compound & space group & functional & result \\
\hline
MgBaO$_2$ & F222 & ML-hybrid DFT (HSE06) & ε$_∞$ 3.30 \\
Pb$_4$VSc$_3$Y$_8$O$_{24}$ & P$\bar{1}$ & ML-hybrid DFT (HSE06) & ε$_∞$ 4.55 \\
Cs2Rb5In2Br9 & P-3m1 & ML-HSE06, on the structure from r2SCAN+rVV10 & ion-clamped dielectric constant from the HSE06 hybrid functional 2.85 \\
Tl$_2$GeF$_6$ & Cc & ML-DFT (r2SCAN) & r2SCAN-calculated ε$_{inf}$ 2.78 \\
Ti$_3$Mg$_3$Sm$_2$O$_{12}$ & P$\bar{1}$ & ML-r2SCAN0 & ε$_∞$ 3.90 \\
NaCl$_3$ & P4/nmm & ML-DFT (r2SCAN) & r2SCAN-calculated ε$_{inf}$ 3.22 \\
Mg2VGa2Bi3O12 & R3m & ML-hybrid DFT (HSE06) & ε$_∞$ 4.60 \\
CoPdP2O7 & Imma & ML-hybrid DFT (HSE06) & ε$_∞$ 3.45 \\
Zr$_6$Y$_2$O$_{15}$ & Amm2 & ML-r2SCANh & ε$_∞$ 4.44 \\
Bi$_6$Tl$_3$BrCl$_2$O$_{12}$ & I$\bar{4}$m2 & ML-hybrid DFT (HSE06) & ε$_∞$ 5.56 \\
NaCs$_2$P$_3$O$_9$ & C2/m & ML-PBEsol+U & ε$_∞$ 2.43 \\
Ni3Ge4Se6S5 & R3 & ML-hybrid DFT (HSE06) & ε$_∞$ 7.71 \\
W$_2$YCsO$_8$ & P4/nnc & ML-DFT (r2SCAN) & ε$_∞$ 3.56 \\
NbSc$_3$Sr$_3$Si$_2$O$_{14}$ & P321 & ML-DFT (r2SCAN) & ε$_∞$ 3.52 \\
NaV(MoO4)2 & C2/m & ML-hybrid DFT (HSE06) & ε$_∞$ 3.55 \\
HgBaRbAs & F$\bar{4}$3m & ML-DFT (r2SCAN) & r2SCAN-calculated ε$_{inf}$ 11.7 \\
Ca14CuHgO16 & Pmmm & ML-r2SCAN+U and HSE06 & ε$_∞$ 3.65 \\
Al$_5$Zn$_4$Mg$_6$Na$_5$S$_{20}$ & Cm & ML-DFT (r2SCAN) & r2SCAN-calculated ε$_{inf}$ 3.99 \\
La5Al3I3N7 & C2/m & ML-r2SCAN and r2SCAN+rVV10 & ε$_∞$ 5.97 \\
PdMnTeO$_6$ & P312 & ML-DFT (r2SCAN) & r2SCAN-calculated ε$_{inf}$ 6.64 \\
Cu$_2$NaAsS$_4$ & I$\bar{4}$2m & ML-HSE06, on the structure from r2SCAN & ion-clamped dielectric constant from the HSE06 hybrid functional 6.47 \\
Ta$_2$Sr$_2$O$_7$ & P2$_1$/c & ML-DFT (r2SCAN) & ε$_∞$ 4.10 \\
La3BiTe6 & Cmc21 & ML-hybrid DFT (HSE06) & ε$_∞$ 9.9 \\
NdO$_3$H$_3$ & P6$_3$/m & ML-hybrid DFT (HSE06) & ε$_∞$ 3.02 \\
ZnSi$_3$As$_2$ & I$\bar{4}$m2 & ML-DFT (r2SCAN) & r2SCAN-calculated ε$_{inf}$ 11.8 \\
Nb$_2$Cs$_5$S$_4$Br$_9$ & Immm & ML-hybrid DFT (HSE06) & ε$_∞$ 3.41 \\
Y$_6$Si$_4$MoO$_{19}$ & C2/c & ML-hybrid DFT (HSE06) & ε$_∞$ 3.46 \\
V2CuTeO7 & #2 & ML-r2SCAN+U and HSE06 & ε$_∞$ 4.87 \\
AlGaGeSiAs$_2$ & P2$_1$ & ML-DFT (r2SCAN) & r2SCAN-calculated ε$_{inf}$ 11.4 \\
Al$_{16}$Te$_{16}$Se$_7$S & Pnma & ML-DFT (r2SCAN) & r2SCAN-calculated ε$_{inf}$ 5.77 \\
C$_3$SiO$_8$ & P3$_2$21 & ML-DFT (r2SCAN) & r2SCAN-calculated ε$_{inf}$ 2.41 \\
ZnLi$_2$GeO$_4$ & Pmn2$_1$ & ML-hybrid DFT (HSE06) & ε$_∞$ 2.98 \\